Machine-learning estimates, not calculations

ML-r2SCAN+rVV10 predicts that Pm-3n Mo3Ga(111) on Fd-3m LaNi2(100) has a work of separation per unit area of 3.63 J/m^2.
ML-r2SCAN+rVV10 gives Pm-3m TbHg(110) on R3m GeTe(11-20) (remark: this method failed a lab check: work of separation) a work of separation per unit area of 1.58 J/m^2.
ML-r2SCAN+rVV10 predicts that MoP(10-10) on top of GaAs(110) (remark: this method failed a lab check: work of separation) has a work of separation per unit area of 1.11 J/m^2.
ML-r2SCAN+rVV10 gives TaMoN(001) on top of Ru2B3(10-11) a work of separation per unit area of 2.28 J/m^2.
ML-r2SCAN+rVV10 predicts that TaSi2(0001) on top of TiAl(110) has a work of separation per unit area of 4.06 J/m^2.
ML-r2SCAN+rVV10 predicts that PaAs2(001) on top of TaMoN(001) has a work of separation per unit area of 1.15 J/m^2.
ML-r2SCAN+rVV10 predicts that MgGeO3(110) on top of AgGaS2(101) has a work of separation per unit area of 0.71 J/m^2.
ML-r2SCAN+rVV10 gives PrCd(111) on top of ZrMo2(111) a work of separation per unit area of 3.78 J/m^2.
ML-r2SCAN+rVV10 gives Pd(100) on top of NaInS2(10-11) (remark: this method failed a lab check: work of separation) a work of separation per unit area of 1.67 J/m^2.
ML-r2SCAN+rVV10 predicts that Hf2S(10-12) on top of HfSe2(0001) (remark: this method failed a lab check: work of separation) has a work of separation per unit area of 1.65 J/m^2.
ML-r2SCAN+rVV10 gives ScSe(100) on top of SrAl4O7(110) (remark: this method failed a lab check: work of separation) a work of separation per unit area of 1.47 J/m^2.
ML-r2SCAN+rVV10 gives P63/mcm Y5Si3(10-10) on Pnnm NiSb2(010) a work of separation per unit area of 2.15 J/m^2.
ML-r2SCAN+rVV10 gives bcc W(100) on top of MoB2(10-14) a work of separation per unit area of 5 J/m^2.
ML-r2SCAN+rVV10 gives Ag(001)/C(0001) (graphite type) (remark: this method failed its lab check) an interface separation energy of 0.45 J/m^2.
ML-r2SCAN+rVV10 predicts that PbI2(0001) on top of BaO(100) has a work of separation per unit area of 0.25 J/m^2.
ML-r2SCAN+rVV10 gives IrO2(110) on top of ZnAl2S4(100) (remark: this method failed a lab check: work of separation) a work of separation per unit area of 1.76 J/m^2.
ML-r2SCAN+rVV10 predicts that Fm-3m DyH2(110) on Pm-3n Nb3Sn(110) has a work of separation per unit area of 2.45 J/m^2.
ML-r2SCAN+rVV10 predicts that hexagonal Co(0001) on top of RuO2(101) has a work of separation per unit area of 3.02 J/m^2.
ML-r2SCAN+rVV10 gives Fm-3m Pd(111) on Im-3m K(110) a work of separation per unit area of 1.52 J/m^2.
ML-r2SCAN+rVV10 gives AuZn(110) on top of Li(100) a work of separation per unit area of 2.27 J/m^2.
ML-r2SCAN+rVV10 gives Po(100) on top of SrTiO3(110) (remark: this method failed a lab check: work of separation) a work of separation per unit area of 0.5 J/m^2.
ML-r2SCAN+rVV10 predicts that Al(110) on top of MoP2(111) has a work of separation per unit area of 2.11 J/m^2.
ML-r2SCAN+rVV10 gives Pt2Si(112) on top of Mg(0001) a work of separation per unit area of 2.83 J/m^2.
ML-r2SCAN+rVV10 predicts that YPtSb(110) on top of Ca3AsN(100) has a work of separation per unit area of 1.45 J/m^2.
ML-r2SCAN+rVV10 predicts that Cu3Ge(100) on top of NaNO3(0001) (remark: this method failed a lab check: work of separation) has a work of separation per unit area of 0.29 J/m^2.
ML-r2SCAN+rVV10 predicts that Ta(110) on top of V2AlC(10-10) has a work of separation per unit area of 3.63 J/m^2.
ML-r2SCAN+rVV10 gives NbGa3(001) on top of TaB(111) a work of separation per unit area of 3.64 J/m^2.
ML-r2SCAN+rVV10 predicts that FeSn(0001) on top of Ti(0001) has a work of separation per unit area of 4.31 J/m^2.
ML-r2SCAN+rVV10 predicts that Nb(110)/C49-structured ZrSi2(001) (remark: this method has passed no lab check, and failed one on pairs that react) has an interface separation energy of 3.58 J/m^2.
ML-r2SCAN+rVV10 predicts that Fm-3m NdSe(100) on F-43m TaRuSb(110) (remark: this method failed a lab check: work of separation) has a work of separation per unit area of 1.9 J/m^2.
ML-r2SCAN+rVV10 gives Ti8Se3(001) on top of Cu(110) a work of separation per unit area of 2.78 J/m^2.
ML-r2SCAN+rVV10 gives Pnma CaZrO3(001) on Pa-3 PtP2(110) a work of separation per unit area of 1.4 J/m^2.